# A fitted model's guesses for real and hypothetical materials

BaRuAs2O8 in C2/m, monoclinic was studied in ML-DFT-r2SCAN, where its hole effective mass equals 7 m_0. Within ML-r2SCAN+rVV10, GaTe monolayer supported on Pt3Sn(111) is found to have an energy per unit area to separate the interface into unrelaxed slabs of 0.9 J/m². Within ML-r2SCAN+rVV10 with HSE06 band edges, a Pnma CaZrO3(001)/Pnma Sb2Se3(100) heterostructure is found to have a valence band discontinuity ΔE_v (positive if higher in CaZrO3) of -2.0 eV. Within ML-r2SCAN+rVV10, PtK2F2Br4 in I4/mmm, tetragonal is found to have a predicted VBM–CBM gap of 1.5 eV.